Estimates, from a fitted model

Columns: ML-estimated atomic volume [Å³]; ML-estimated bulk modulus B [GPa]; ML-estimated Debye characteristic temperature [K]; ML-estimated melting temperature T_m [K]; ML-estimated total thermal conductivity [W/(cm K)]
Gd$_{3}$Ti$_{6}$As$_{3}$N$_{4}$O$_{18}$, 12.51 114 420 1480 0.0208
indium selenide (In$_{7}$Se), 27.2 38.7 140 487 0.171
aluminum europium germanide (AlEuGe), 24.1 51 290 1486 0.0335
monoclinic Ti$_{3}$Ge$_{6}$N$_{4}$ (C2/m, #12), 13.84 133 460 1379 0.172
tetragonal Sn-Bi-Pd compound Sn$_{3}$Bi$_{4}$Pd$_{4}$ (I-42m, #121), 22.8 79 170 823 0.161
Ba$_{2}$FeO$_{5}$Sc, 15.45 107 400 2016 0.0313
cubic SiPt$_{3}$ (Pm-3m, #221), 14.36 242 260 1570 0.063
K-Au compound K$_{3}$Au$_{7}$, 24.6 49.1 150 1017 0.52
Cs4Ge2Ag7, 30.9 24.7 130 836 0.078
hexagonal TbP$_{2}$Ru$_{3}$ (P6/mmm, #191), 15.10 191 400 2055 0.139
niobium thallium iodide (Nb$_{3}$Tl$_{2}$I$_{9}$), 34.3 20.8 120 899 0.0085
AsCu, 16.40 82 260 846 0.216
AlIn$_{4}$SbS$_{9}$, 23.4 35.8 230 1118 0.0074
Y$_{2}$Mg$_{3}$Sb$_{4}$S$_{12}$, 23.2 41.2 260 1138 0.0098
tetragonal CoS$_{0.25}$Se$_{0.75}$ (P4/nmm, #129), 16.98 46.1 260 1227 0.064
orthorhombic cesium holmium sodium telluride (CsHo$_{2}$Na$_{3}$Te$_{5}$) (Cmcm, #63), 34.6 23.4 160 1326 0.0072
cesium copper iodide (CsCuI$_{3}$), 39.7 13.1 110 706 0.00415
P$_{2}$Se$_{3}$F$_{12}$O$_{3}$, 15.02 14.0 210 391 0.0108
Ta2F5, 12.93 75 290 1245 0.0281
Te$_{2}$HgCl$_{6}$, 28.7 18.1 140 508 0.0065
K$_{2}$Si$_{2}$RhO$_{6}$F, 14.03 67 420 1333 0.0206
Y3Tl2Pt4S8, 22.0 64 200 1466 0.0216
Nb$_{3}$Si$_{10}$Cl$_{3}$, 17.21 80 460 1347 0.114
KNiSbSe4 (Pna21), 26.5 22.6 170 830 0.0085
Na$_{3}$FePAlO$_{7}$, 12.17 80 500 1253 0.0262
Na$_{0.1}$Ca$_{0.9}$Mg$_{0.46}$Ti$_{0.54}$Si$_{2}$O$_{6}$, 11.50 124 650 1643 0.0372
Tb3CN, 18.81 108 350 2139 0.119
Sc-Hf-Pb compound ScHf$_{2}$Pb$_{6}$, 24.9 73 160 1168 0.116
iridium silicide (Ir$_{2}$Si$_{3}$), 14.32 207 360 1752 0.227
Cs-Ni compound Cs$_{2}$Ni$_{3}$, 31.9 17.6 120 758 0.076
Ba$_{2}$PO$_{3}$N, 16.20 69 300 1677 0.0169
EuTi5Ga, 19.48 80 310 1467 0.0354